Machine-learning estimates, not calculations

With ML-predicted r2SCAN+rVV10, we obtain for a film of Pm-3n trimolybdenum silicide (110) on P4/mmm Ba2Nb5O9 (001) a work of interfacial separation of 2.48 J/m^2. With ML-predicted r2SCAN+rVV10, we obtain for a film of P42/nmc Nb4O5 (101) on P6/mmm NdGa2 (10-12) a work of interfacial separation of 2.47 J/m^2. With ML-predicted r2SCAN+rVV10, we obtain for a film of Pbca palladium diselenide (001) on R-3m cuprous chromite (1-102) a work of interfacial separation of 0.69 J/m^2. Calculations on a film of P-6m2 molybdenum phosphide (10-10) on I4/mmm TaNi2 (112) with ML-predicted r2SCAN+rVV10 yield a work of interfacial separation of 4.2 J/m^2. With ML-predicted r2SCAN+rVV10, we obtain for Pm-3m Ti3AlN(100) on Fm-3m MgO(100) (remark: this method failed a lab check: work of separation) a work of interfacial separation of 2.4 J/m^2. Calculations on a film of Fm-3m niobium carbide (100) on P63/mmc carbon (0001) with ML-predicted r2SCAN+rVV10 yield a work of interfacial separation of 0.58 J/m^2. With ML-predicted r2SCAN+rVV10, we obtain for a film of R-3c Ba3W2O9 (01-12) on Fd-3m calcium pyroniobate (110) a work of interfacial separation of 0.98 J/m^2. With ML-predicted r2SCAN+rVV10, we obtain for a film of I4/mmm TiGa3 (112) on Cmcm zirconium disilicide (001) a work of interfacial separation of 2.36 J/m^2. Calculations on a film of P2/c indium tantalate (110) on Cmc21 potassium trisulfide (100) with ML-predicted r2SCAN+rVV10 yield a work of interfacial separation of 0.61 J/m^2. With ML-predicted r2SCAN+rVV10, we obtain for a film of Pm-3m rubidium calcium fluoride (110) on P21/c lanthanum tantalate (100) a work of interfacial separation of 0.9 J/m^2. Calculations on a film of Pm-3m Cu3Au (100) on R-3 nickel titanate (0001) with ML-predicted r2SCAN+rVV10 (remark: this method failed a lab check: work of separation) yield a work of interfacial separation of 1.54 J/m^2. With ML-predicted r2SCAN+rVV10, we obtain for a film of Pnma barium hydride (001) on P4/nmm lanthanum oxychloride (001) a work of interfacial separation of 0.27 J/m^2.